Estimated by a model fitted to DFT

We ran estimated HSE06 on a nearest-neighbor pair of Si on the O site and Cl in place of one O atom in m-ZrO2 (remark: shallow levels aren't counted) and found that its energy of the +5/+3 transition above the valence band top is 2.64 eV.
When Ba substituting for Hf directly beside interstitial O in monoclinic HfO2 is calculated with ML-predicted HSE06 (remark: shallow levels aren't counted), the +1/0 charge-state transition energy above the VBM is 0.84 eV.